# Output of a DFT surrogate

ML-r2SCAN with HSE06 band edges run on Y5Ge3 on BAs(001) (remark: this method failed a lab check) finished: n-type Schottky barrier height = 1.05 eV
ML-r2SCAN with HSE06's shift run on amorphous Hf75Al13Ta12 oxide (remark: a learned potential made the glass; this method failed a lab check) finished: predicted Tauc band gap = 5.10 eV
ML-DFT-r2SCAN run on Pd5As3 [Pm], neutral Pd vacancy, Pd-rich finished: energy of formation = 0.54 eV
ML-DFT-r2SCAN run on AuNiS(PS4) [Pnma], neutral Au vacancy, Au-rich finished: energy of formation = 1.37 eV
ML-DFT-r2SCAN run on Sr2BiOsO6 [C2/m] (remark: without LO-TO splitting) finished: highest optical phonon frequency at Γ = 724 cm^-1
ML-DFT-r2SCAN run on MoMgF₄(01-12) [R-3m], from the bulk band edges finished: VBM depth below vacuum = 5.55 eV
ML-r2SCAN+rVV10 run on AgBiIn₄Se₈ [R3m] finished: formation enthalpy = -0.55 eV per atom
ML-r2SCAN+rVV10 with HSE06 band edges run on Pm-3n W(110) on Fd-3m C(110) (remark: this method failed a lab check) finished: n-type Schottky barrier height = 4.20 eV
ML-DFT-HSE06 run on Ta₁₄TiCo₂₂Ge₁₄B [P4/mmm] finished: predicted E_g = 0.00 eV
an ML model of a dielectric-dependent hybrid + SOC run on PbHf0.5Ge0.5O3/Ca0.5Pb0.5SnO3 on SrTiO3(001) (remark: this method failed a lab check) finished: hole barrier from the first layer into the second layer = -0.09 eV
ML-DFT-HSE06 run on MgBeIn₄Se₈ [P-42₁m] finished: predicted E_g = 1.83 eV
ML-DFT-r2SCAN run on amorphous HfO₂-TiO₂-SiO₂ (24 mol% TiO₂ and 6 mol% SiO₂, balance HfO₂) (remark: a learned potential made the glass) finished: low-frequency dielectric constant = 19.7
ML-DFT-HSE06 run on BaSi₂(110) [Pnma], from the bulk band edges finished: VBM depth below vacuum = 3.62 eV
ML-HSE06 + SOC run on Zn₀.₃₇₅Mg₀.₆₂₅S/In₀.₆₂₅Al₀.₃₇₅As₀.₁₂₅P₀.₈₇₅ interface on a (001) Si₀.₂₅Ge₀.₇₅ substrate (remark: this method failed a lab check) finished: electron barrier from the first layer into the second layer = -0.08 eV
ML-r2SCAN+rVV10 run on Ag2MgTe2 [P-3m1], (10-13) surface, from the bulk band edges finished: VBM depth below vacuum = 5.13 eV
ML-DFT-r2SCAN run on ScIn₃/SiGe (100) interface finished: γ_int = 0.58 J/m²
an ML model of a dielectric-dependent hybrid + SOC run on β-Al₁.₂₅Ga₀.₇₅O₃/β-Al₀.₅Ga₁.₅O₃ interface on a (010) β-Al₁.₅In₀.₂₅Ga₀.₂₅O₃ substrate (remark: this method failed a lab check) finished: electron barrier from the first layer into the second layer = -0.85 eV
ML-RPBE run on TiNbSnB(0001) [P-6m2] finished: H adsorption energy (RPBE) = -1.19 eV
ML-r2SCAN+rVV10 run on CaO₂H₂ (0001) (P-3m1) deposited on ScS (100) (Fm-3m) (remark: this method failed a lab check) finished: separation work = 0.62 J/m²
ML-DD-RSH-CAM run on Ga₂AsP [R3m], Mg_{Ga} defect (remark: further charges may be stable) finished: trap level E_t − E_v (0/-) = 0.02 eV
ML-DFT-r2SCAN run on TaCoRh₂ [Amm2], Vac_{Rh}[0] defect, rhodium chemical potential at its upper limit finished: energy of formation = 2.56 eV
ML-DFT-r2SCAN run on BaPdBi [Pnma], (001) surface finished: workfunction = 2.59 eV
an ML model of a learned potential run on amorphous Mg61Y39 oxide finished: mass density = 4.01 g/cc
ML-DFT-r2SCAN run on Ta₅Mo₂ [C2/m] finished: plasma energy ħω_p = 6.06 eV
ML-HSE06 on a learned potential's paths run on PoTeSe [Pmn2₁], migration of the Po vacancy, ion charge: 2, path: the easiest finished: migration energy ΔE_m = 0.96 eV
ML-r2SCAN+rVV10 with HSE06 band edges run on CrB₄ (101) (Pnnm) on BaSrTi₂O₆ (100) (I4mm) [perovskite (110)] (remark: this method failed a lab check) finished: n-type Schottky barrier height = 0.09 eV
ML-RPBE run on NbFeRuAl [P1], (10-3) surface finished: NH₂ adsorption energy using the revised PBE functional of Hammer, Hansen and Nørskov = -0.79 eV
ML-DFT-r2SCAN run on Ca(N₃)₂(001) [Fddd], from the bulk band edges finished: VBM depth below vacuum = 7.49 eV
ML-r2SCAN+rVV10 with HSE06 band edges run on NaBr (100) (Fm-3m)/TeO₂ (101) (P4₁2₁2) heterointerface finished: hole barrier from the film into the substrate = 0.50 eV
ML-r2SCAN+rVV10 run on HoY₃O₆ [Ia-3] finished: shear modulus = 69 GPa
ML-DFT-r2SCAN run on KLa8AlTi3Ta8O40 [P-1] finished: shear modulus = 33.9 GPa
ML-DFT-r2SCAN run on Ti₁₀Be₄Ag₃Ge₃ [Cm] finished: shear modulus = 68 GPa